Learned estimates of DFT results for materials that may not exist (not calculations):

We ran ML-r2SCAN on Lu2Al6Ir2W3O25 (P42/mnm) and found that its elastic constant (C12) is 182 GPa.
We ran ML-r2SCAN on Na3Fe2CoGe3 (P4/nmm) and found that its elastic constant (C12) is 23 GPa.